{"compound": "Sr2B2O5", "space_group": "No. 2", "method": "ML-r2SCAN", "net magnetic moment [μB/atom]": 0.00}
{"compound": "LiMg3V21Sn3Rh2", "space_group": "No. 164", "method": "ML-r2SCAN", "Debye temperature [K]": 415}
{"compound": "Fe8Ga2Ge", "space_group": "C2/m", "method": "ML-r2SCAN", "vibrational free energy (298 K) [meV/atom]": -6}
{"compound": "K6SrThO6", "space_group": "I-42d", "method": "ML-r2SCAN+rVV10", "mean phonon frequency [cm-1]": 204}
{"compound": "Ti-Rh compound Ti5Rh3", "space_group": "No. 140", "method": "ML-r2SCAN", "density [g/cm³]": 7.3}
{"compound": "Ti-Fe-Co-Ru compound TiFeCoRu", "space_group": "No. 47", "method": "ML-r2SCAN", "volume [Å³/atom]": 13}
{"compound": "Ni-Rh-Al compound NiRh2Al3", "space_group": "No. 123", "method": "ML-r2SCAN", "log moment slope with log volume": 4.2}
{"compound": "Sr2Mn(OH)6", "space_group": "No. 14", "system": "temp. 300 K", "method": "ML-r2SCAN", "median speed (heat carriers) [km/s]": 2.6}
{"compound": "Cs2KRb3W9O30", "space_group": "P-1", "system": "(100) surface, from the bulk band edges", "method": "ML-HSE06", "electron affinity [eV]": 2.1}
{"compound": "Na4Mn(BO3)2", "space_group": "Pnnm", "method": "ML-HSE06", "lead of parallel spins over the best other order [meV per magnetic atom]": -6}
{"compound": "Cu3S2 (copper sulfide)", "space_group": "No. 8", "method": "ML-r2SCAN", "largest spin moment within a sphere [μB]": 0.3}
{"compound": "Al0.125Ga0.875P0.625Sb0.375/In0.125Al0.875As0.125P0.875 heterostructure grown on GaAs(110)", "method": "ML-HSE06+SOC", "predicted first layer's gap [eV]": 1.3}